crystal; symmetry; theory; interband contribution to ε_2 at 0.5 eV
tetragonal intermetallic Sc2Rh5ZnAl2; P4/mbm; ML-r2SCAN meta-GGA; 64
CaPtAl4Ge2; R-3m; ML-r2SCAN meta-GGA; 24.4
tetragonal La3Sn3GeB6Pt6; I4/mmm; ML-r2SCAN meta-GGA; 51
orthorhombic MgNb5Zn6Ni4Rh2; Fmmm; ML-r2SCAN meta-GGA; 78
orthorhombic intermetallic Mg2AuAg5; Pbam; ML-r2SCAN meta-GGA; 63
orthorhombic intermetallic Ga2Cu2Al3; Cmcm; ML-r2SCAN meta-GGA; 125
monoclinic beryllium gold nitride (Be3AuN); Cm; ML-r2SCAN meta-GGA; 21.7
InRhSbO6; Cmmm; ML-r2SCAN meta-GGA; 3.23
orthorhombic intermetallic La2Zn2Al; Cmmm; ML-r2SCAN meta-GGA; 64
La4Sm8Ga36Ir3; P-43m; ML-r2SCAN meta-GGA; 63
orthorhombic hafnium niobium carbide (Hf4NbC2); Cmcm; ML-r2SCAN meta-GGA; 53
orthorhombic intermetallic ScPdAl2; Cmcm; ML-r2SCAN meta-GGA; 36.4
YNi6Zr4; P-6m2; ML-r2SCAN meta-GGA; 81
tetragonal intermetallic La2Cu4GaAl3; P-4m2; ML-r2SCAN meta-GGA; 77
orthorhombic intermetallic La3Co4In4; Immm; ML-r2SCAN meta-GGA; 58
tetragonal intermetallic SrRhCuAl2; P4/nmm; ML-r2SCAN meta-GGA; 72
Sr3Ag8; C2/m; ML-r2SCAN meta-GGA; 70
monoclinic intermetallic Ca5Ag2Ti5; C2/m; ML-r2SCAN meta-GGA; 57
tetragonal intermetallic MoV2Pt; P4/mmm; ML-r2SCAN meta-GGA; 88
cubic zirconium monophosphide (ZrP); Fm-3m; ML-r2SCAN meta-GGA; 20.0
hexagonal Hf2Mo6SiAs; P-62m; ML-r2SCAN meta-GGA; 65
tetragonal intermetallic MgAl19; P4/mmm; ML-r2SCAN meta-GGA; 222
IrTiNi2; Fm-3m; ML-r2SCAN meta-GGA; 58
tetragonal intermetallic TaMn3Pt2; P4/nmm; ML-r2SCAN meta-GGA; 46
Hf2ZnAgIr2; P4/mmm; ML-r2SCAN meta-GGA; 29.1
monoclinic intermetallic YAg9; C2/m; ML-r2SCAN meta-GGA; 99
orthorhombic calcium silver platinum arsenide (Ca2AgPt4As3); Pmmm; ML-r2SCAN meta-GGA; 42.4
tetragonal barium magnesium gallium antimonide (Ba2MgGa4Sb3); P-4m2; ML-r²SCAN+rVV10; 41.0
SrPdGa2Ge; Imm2; ML-r2SCAN meta-GGA; 29.9
NiGe6Zr5; C2/m; ML-r2SCAN meta-GGA; 64
tetragonal intermetallic Mg3Rh5Mn2; P4/mbm; ML-r2SCAN meta-GGA; 87
CaLa3Sn2Te6; C2/m; ML-r²SCAN+rVV10; 3.42